ML estimates for materials that may not exist:

When TaOBr3 [#113] is calculated with ML-r2SCAN+rVV10, the predicted logarithmic volume derivative of the minimum direct bandgap is 0.70 eV.